Machine-learning estimates, not calculations

- HfO2 in Pca21, N on O's site next to N on O's site: ML-hybrid DFT (HSE06) pairing energy for EF at the CBM (positive = bound) -0.22 eV